Machine-learning estimates, not calculations

Q: What does surrogate r2SCAN+rVV10 give for cubic ThN (100)/orthorhombic BiInO3 (110) (remark: this method failed a lab check: work of separation)?
A: The work of separation is 2.57 J/m².

Task: estimate the surrogate r2SCAN+rVV10 result for Fddd TiSi2(010) on R-3m SrSn2As2(0001).
Answer: work of separation 1.02 J/m²

Q: What does surrogate r2SCAN+rVV10 give for In (101) on a Ti2N (101) substrate (remark: this method has passed no lab check, and failed one on pairs that react)?
A: The work of separation is 2.45 J/m².

Task: estimate the surrogate r2SCAN+rVV10 result for hexagonal Cd (10-11)/tetragonal SrNb4O6 (001).
Answer: work of separation 0.93 J/m²